According to ML-DFT-r2SCAN, Sr2AgAu3Ge4 in P-4m2 has an interband contribution to ε2 at 3 eV of 10.0.

According to ML-DFT-r2SCAN, Zr12Zn5Ga5Pd18 in R3 has an interband contribution to ε2 at 3 eV of 14.7.

At the ML-DFT-r2SCAN level, V6Ni2Ru3Rh2Se3 in Pmmm shows an interband contribution to ε2 at 3 eV of 22.6.

At the ML-DFT-r2SCAN level, Ta4Ir5Sn in Pmmm shows an interband contribution to ε2 at 3 eV of 22.6.

At the ML-DFT-r2SCAN level, Ca6Hg5Tl in Immm shows an interband contribution to ε2 at 3 eV of 6.52.

At the ML-DFT-r2SCAN level, LaPtMnN in P4/nmm shows an interband contribution to ε2 at 3 eV of 10.6.

According to ML-DFT-r2SCAN, Sc3Au2Zn in P-3m1 has an interband contribution to ε2 at 3 eV of 9.2.

According to ML-DFT-r2SCAN, Ti4Pt2Zn5 in P2/m has an interband contribution to ε2 at 3 eV of 12.0.

According to ML-DFT-r2SCAN, CaMn5Sb2 in Immm has an interband contribution to ε2 at 3 eV of 11.3.

According to ML-DFT-r2SCAN, Te3Zn2Ga6 in P-62m has an interband contribution to ε2 at 3 eV of 19.3.

At the ML-DFT-r2SCAN level, BaAu4In4 in P4_2/nmc shows an interband contribution to ε2 at 3 eV of 9.2.

According to ML-DFT-r2SCAN, ScTeAs in Cmcm has an interband contribution to ε2 at 3 eV of 15.1.

At the ML-r2SCAN+rVV10 level, Gd4Sn9HgPbSe21 in I4/mmm shows an interband contribution to ε2 at 3 eV of 12.8.

At the ML-DFT-r2SCAN level, Sc2Ru5SiP2 in P4/mmm shows an interband contribution to ε2 at 3 eV of 17.6.

At the ML-DFT-r2SCAN level, Ba2ZnGe3 in Pmm2 shows an interband contribution to ε2 at 3 eV of 13.4.

According to ML-DFT-r2SCAN, Y3WFe3 in C2/m has an interband contribution to ε2 at 3 eV of 15.6.

According to ML-DFT-r2SCAN, VNiRu2 in P4/mmm has an interband contribution to ε2 at 3 eV of 26.3.

According to ML-DFT-r2SCAN, LaAg9Pd2 in I4_1/amd has an interband contribution to ε2 at 3 eV of 7.41.

At the ML-DFT-r2SCAN level, Hf3Mg2Ag4 in P-3m1 shows an interband contribution to ε2 at 3 eV of 11.0.

At the ML-DFT-r2SCAN level, BaMgTa in I4/mmm shows an interband contribution to ε2 at 3 eV of 8.5.

At the ML-r2SCAN+rVV10 level, TeO in Cmcm shows an interband contribution to ε2 at 3 eV of 2.81.

At the ML-DFT-r2SCAN level, ordered YGa4.5Al0.5 in P4/mmm shows an interband contribution to ε2 at 3 eV of 12.2.

According to ML-DFT-r2SCAN, Fe4GePd6Au5 in Pmmn has an interband contribution to ε2 at 3 eV of 12.1.

According to ML-DFT-r2SCAN, Y5CoZn4 in P4/mmm has an interband contribution to ε2 at 3 eV of 12.7.